Output of a DFT surrogate for possibly hypothetical materials (not first-principles results)

With ML-r2SCAN with HSE06 band edges, we obtain for Ni on Nb's site in Cu6TaNbSe8 (F-43m) (remark: further charges may be stable) a charge-state transition level (+/0) referenced to the VBM of 0.49 eV. Calculations on the (111) surface of Ag (Fd-3m) with ML-r2SCAN+rVV10 yield an E_surf of 1.19 J m⁻². With ML-r2SCAN+rVV10, we obtain for a neutral Mg vacancy in MgTe (P63mc) (Mg-rich) an E_form of 4.60 eV. Calculations on the TiAl/Ge(001) metal-semiconductor junction with ML-r2SCAN with HSE06 band edges (remark: this method failed a lab check) yield a Schottky barrier height for electrons of 0.43 eV. With ML-r2SCAN+rVV10, we obtain for CdInPSe (R3m, No. 160) an isotopically pure average lattice thermal conductivity at 300 K (r2SCAN, BTE) of 10.9 W/(m K). Calculations on KCo4As2Ir7Pd2 (C2, No. 5) with ML-DFT (r2SCAN) yield a B_0 of 108 GPa. With ML-hybrid DFT (HSE06), we obtain for substitutional vanadium on the Hf site in Ba6Zn6HfS14 (I4/mcm, No. 140) (remark: further charges may be stable) a charge-state transition level (+/0) referenced to the VBM of 0.31 eV. With an ML model of a learned potential, we obtain for amorphous Ge46Si10Te39S5 a ρ_mass of 4.83 g/cm3. With ML-r2SCAN+rVV10 with HSE06 band edges, we obtain for tetragonal AlGaAs2(100) [zincblende (110)]/tetragonal RuIn3(100) a VBO (AlGaAs2 relative to RuIn3) of -0.44 eV. Calculations on cubic PbS(100)/orthorhombic CaCl2(010) with ML-r2SCAN+rVV10 with HSE06 band edges yield a VBO (PbS relative to CaCl2) of 3.27 eV. With ML-DFT (r2SCAN), we obtain for CoGaCr4S8 (F-43m, No. 216) (remark: without LO-TO splitting) a highest optical phonon frequency at Γ of 386 cm-1. With ML-HSE06 with spin–orbit coupling, we obtain for the ZnCdSe (Zn fraction 0.4375)/In0.6875Ga0.3125As0.8125P0.1875 heterojunction on InP(001) (remark: this method failed a lab check) a CBO (In0.6875Ga0.3125As0.8125P0.1875 relative to Zn0.4375Cd0.5625Se) of -0.24 eV.